formula, symmetry, case, theory, remark, result
Pnma Cr3C(001) on P-3m1 Ge2As2Te5(0001), -, -, ML-r²SCAN+rVV10 with HSE06 band edges, this method failed a lab check, n-type SBH 0.04 eV
copper nickel ruthenium phosphide (CuNiRuP2), "I-4m2, #119", (102) face, ML-r²SCAN, -, γ_surf 0.90 J/m2
"melt-quenched amorphous S-As-Ga-Ge (29 at.% As, 18 at.% Ga and 13 at.% Ge, balance S)", -, -, ML-r²SCAN+D3, a learned potential made the glass, estimated Eg (without band tails) 1.70 eV
F-terminated diamond(001)/IrO2 interface, -, -, ML-r²SCAN, -, specific interface energy γi -3.47 J/m2